# Values estimated by a neural network for materials that may not exist (not calculations)

1L-HfSe2/Zn(0001)
functional: ML-r2SCAN+rVV10
unrelaxed work of separation: 0.49 J/m²

Pt2Ge3(100) [Pnma]/CrN(100) [Fm-3m]
functional: ML-r2SCAN+rVV10 with HSE06 band edges
remark: this method failed a lab check
electron barrier: 0.51 eV